Machine-learning estimates, not calculations

crystal & case & functional & remark & charge-state transition level (+5/+4) referenced to the VBM [eV] \\
\hline
baddeleyite-type hafnium(IV) oxide & Se-on-O substitution next to a Co interstitial defect & ML-estimated HSE06 & shallow levels aren't counted & 1.15 \\